Task: estimate the ML-r2SCAN result for Rh2AuSi4 (R-3m).
Answer: formation energy from the elements -0.41 eV per atom

Q: What does ML-r2SCAN+rVV10 give for amorphous C71Hf29 oxide (remark: a learned potential made the glass)?
A: The elastic modulus is 57 GPa.